ML-r²SCAN predicts that RbSb2Br7 [P2_1/c] has an E_g (r2SCAN, no SOC) of 2.80 eV.